Zr(0001)/MgAl₂O₄(001) interface / ML-r²SCAN+rVV10 with HSE06 band edges / electron barrier 2.27 eV
LaTaN₂ in R3̄m / ML-r2SCAN / formation energy -1.37 eV per atom
Na₅Li₄Ta₂Te₈P₂Au₃(100) surface in P2₁ / ML-r2SCAN / ionization energy 4.48 eV
SiGe3Se3N6O8 in Cc / ML-r²SCAN and r²SCAN+rVV10 / static dielectric constant 5.72
VFeB(101̄2) surface in P6̄2m / an ML model of the study of adsorption in HSE06 (starting from r²SCAN's structures) / adsorption energy of H by HSE06 -1.16 eV
SrSc3Te6 in C2/m, (10-1) surface / ML-PBEsol / surface energy 0.34 J/m²
amorphous 83TeO₂–17ZnO (mol%) / ML-r²SCAN+rVV10 (remark: a learned potential made the glass) / Young's modulus 45.8 GPa
AlFe₄Si₂(110) surface in P4₂/mnm / ML-RPBE / adsorption energy of H by RPBE -0.44 eV
Zr5Sn2C3 in R-3m, (01-12) surface / ML-r2SCAN / work function 3.59 eV
Sr₂TeF₂ in P3̄m1 / ML-PBE0 (remark: without LO-TO splitting) / highest zone-center phonon 258 cm⁻¹
hexagonal Zr(0001)/tetragonal Ba₂OTe(001) stack / ML-r²SCAN+rVV10 with HSE06 band edges (remark: this method failed a lab check) / electron barrier -0.02 eV
VPt3 on Ga2AsSb(001) / ML-r²SCAN with HSE06 band edges (remark: this method failed a lab check) / electron barrier 0.20 eV